{"compound": "ZrTa2ZnC", "space_group": "P4/mmm, No. 123", "method": "ML-DFT (r2SCAN)", "elastic constant (C12) [GPa]": 92}